Compound; Symmetry; System; Method; Remark; Result
1L molybdenum ditelluride on a titanium disulfide electrode; -; -; ML-r²SCAN+rVV10 with HSE06 band edges; this method failed a lab check; electron barrier 1.42 eV
non-crystalline SbTeSe (atomic ratio Sb:Te:Se = 12:42:46); -; -; an ML model of a learned potential; -; density 5.26 g/cm³
BeS; P63mc; (11-20) surface, from the bulk band edges; ML-DFT-HSE06; -; ionization energy 7.00 eV
amorphous Si72Mg28 oxynitride with 22% N; -; -; ML-DFT-r2SCAN; a learned potential made the glass; formation energy -2.45 eV/atom
1L MoSSe (Se side down) on a niobium disulfide electrode; -; -; ML-r²SCAN+rVV10 with HSE06 band edges; this method failed a lab check; electron barrier 1.84 eV
stack of two HfZrSe4 monolayers; -; -; ML-r²SCAN+rVV10; this method failed a lab check; work of separation 0.285 J/m²
Ba4NaMg7Bi9; C2/m; -; ML-DFT-r2SCAN; -; bulk modulus 32.6 GPa
Al0.0625Ga0.9375As0.5625Sb0.4375/In0.6875Al0.3125As on Hg0.625Mg0.375S(001); -; -; ML-HSE06 + SOC; this method failed a lab check; hole barrier from the first layer into the second 0.45 eV
non-crystalline GaGeS (atomic ratio Ga:Ge:S = 18:17:65); -; -; ML-r²SCAN+D3; a learned potential made the glass; estimated gap without tail states 2.21 eV
NiAl(110) on Nb-ended NbB2(0001) (aluminium diboride structure); -; -; ML-r²SCAN+rVV10; this method failed a lab check; work of separation 4.38 J/m²
crystalline Ti3TaN4/a-HfO2 interface; -; -; ML-DFT-r2SCAN; "a learned potential made the glass; this method failed a lab check"; effective work function 3.65 eV
NaBC; P63/mmc; -; ML-DFT-r2SCAN; -; hole mass 0.58 m_e
non-crystalline GeAsSe (atomic ratio Ge:As:Se = 34:34:32); -; -; ML-r²SCAN+rVV10; a learned potential made the glass; Young's modulus 31.8 GPa
lanthanum scandate/BaSn0.5Ge0.5O3 heterostructure on SrHf0.75Ti0.25O3(001); -; -; an ML model of a dielectric-dependent hybrid + SOC; this method failed a lab check; hole barrier from the first layer into the second 0.17 eV
Al0.8125Ga0.1875N/In0.375Ga0.625N on AlN(0001); -; -; ML-HSE06 + SOC; this method failed a lab check; hole barrier from the first layer into the second -1.19 eV
non-crystalline Ti–Nb–Si–O (12.7 at.% Ti, 9.8 at.% Nb, 9.2 at.% Si and 68.3 at.% O); -; -; an ML model of a learned potential; -; density 3.68 g/cm³
Cu2InAlTe4; I-42m; nickel incorporated on the copper sublattice; ML-r²SCAN+rVV10 with HSE06 band edges; further charges may be stable; transition level above valence band (+1/0) 0.29 eV
V3B2/silicon(111) interface, with interfacial Ge; -; -; ML-DFT-r2SCAN; -; interface energy 1.31 J/m²
Ba2SrAl5SbP6; C2/m; -; ML-DFT-r2SCAN; -; electronic permittivity 8.5
Ta2Pd3O8; Pbam; -; ML-r²SCAN+rVV10; -; bulk modulus 138 GPa
Ba5Pd4Pb5O18; C2; vacancy-mediated barium self-diffusion, ion charge: 2, path: the easiest; ML-HSE06 on a learned potential's paths; -; migration barrier 1.74 eV
crystalline Ir3Ta/a-Al2O3 interface; -; -; ML-DFT-r2SCAN; a learned potential made the glass; unrelaxed work of separation 2.72 J/m²
Ba4GeTe2; I-42d; (112) surface; ML-DFT-r2SCAN; -; surface energy 0.47 J/m²
YHf2Tl4; I4/mmm; vacancy-mediated thallium self-diffusion, path: the easiest; ML-r²SCAN on a learned potential's paths; -; migration barrier 0.49 eV
Ra4Os6Se9S9Cl; R3m; -; ML-DFT-HSE06; -; estimated band gap 0.34 eV
SmMg3Ga3N2O6; Pnma; -; ML-DFT-r2SCAN; -; electronic permittivity 4.19
Te2O3; Iba2; -; ML-DFT-HSE06; -; estimated band gap 2.24 eV
hafnium silicate (100)–lanthanum(111) interface; -; -; ML-r²SCAN+rVV10 with HSE06 band edges; -; electron barrier 1.87 eV
stack of two ZrP2 monolayers; -; -; ML-r²SCAN+rVV10; this method failed a lab check; work of separation 0.419 J/m²
La3YAg3Pd4Rh4; R3m; -; ML-DFT-r2SCAN; -; formation energy -0.59 eV per atom
Rb2Ce6VBr21; Immm; -; ML-r²SCAN+U+rVV10; -; electron effective mass 37 electron masses
Co47Si23BH; Pm; (011) surface; ML-DFT-r2SCAN; -; surface energy 2.19 J/m²